Surrogate-model predictions for real and hypothetical materials (not calculations):

When F substituting for Se in Cd2Se3Zn in Imm2 is calculated with ML-HSE06 (remark: further charges may be stable), the trap level Et − Ev (+1/0) is 1.68 eV.

When a Te-on-Sr antisite in HgSrTe2 in P3m1 is calculated with ML-HSE06 (remark: further charges may be stable), the trap level Et − Ev (+1/0) is 0.36 eV.

When a missing Si atom in O5PmScSi in P4/nmm is calculated with ML-r²SCAN with HSE06 band edges (remark: further charges may be stable; 4f levels left out), the trap level Et − Ev (+1/0) is 1.66 eV.

When Sb vacancy in Rb6SmFeSb2As2 in Pccm is calculated with ML-DD-RSH-CAM (remark: further charges may be stable; 4f levels left out), the trap level Et − Ev (+1/0) is 1.49 eV.

When a missing Br atom in cubic antiperovskite BrK3O is calculated with ML-DD-RSH-CAM (remark: further charges may be stable), the trap level Et − Ev (+1/0) is 2.35 eV.

We ran ML-HSE06 on Si substituting for N in La2N6Sn3 in C2/m (remark: further charges may be stable) and found that its trap level Et − Ev (+1/0) is 1.50 eV.

We ran ML-r²SCAN with HSE06 band edges on Dy substituting for Ag in AgCd2GaS4 in I-42m (remark: further charges may be stable; 4f levels left out) and found that its trap level Et − Ev (+1/0) is 2.05 eV.

When N substituting for O in ordered Hg0.5Cd0.5O in R-3m is calculated with ML-r²SCAN with HSE06 band edges (remark: further charges may be stable), the trap level Et − Ev (+1/0) is 0.73 eV.

When P on Ge's site in Sr2MgGe2O7 in P-421m is calculated with ML-HSE06 (remark: further charges may be stable), the trap level Et − Ev (+1/0) is 4.74 eV.

When Al substituting for Zn in ordered Mg0.25Cd0.5Zn0.25Se in I-4 is calculated with ML-r²SCAN+rVV10 with HSE06 band edges (remark: further charges may be stable), the trap level Et − Ev (+1/0) is 2.21 eV.

When Zr on Tb's site in Tb2Ti2O5S2 in I4/mmm is calculated with ML-HSE06 (remark: further charges may be stable; 4f levels left out), the trap level Et − Ev (+1/0) is 1.93 eV.

We ran ML-HSE06 on Tm on Lu's site in Gd3TmLuI3Cl24 in R-3 (remark: further charges may be stable; 4f levels left out) and found that its trap level Et − Ev (+1/0) is 0.42 eV.

When Gd on Pd's site in BaPdS2 in Cmcm is calculated with ML-r²SCAN+rVV10 with HSE06 band edges (remark: further charges may be stable; 4f levels left out), the trap level Et − Ev (+1/0) is 1.11 eV.

We ran ML-DD-RSH-CAM on Co substituting for Ta in P3Sr2Ta in C2/c (remark: further charges may be stable) and found that its trap level Et − Ev (+1/0) is 0.15 eV.

When a W-on-O antisite in Lu2O12W3 in P-421m is calculated with ML-HSE06 (remark: further charges may be stable), the trap level Et − Ev (+1/0) is 4.14 eV.

When a Zn interstitial in ordered Mg0.125Zn0.875O in P3m1 is calculated with ML-HSE06 (remark: further charges may be stable), the trap level Et − Ev (+1/0) is 2.78 eV.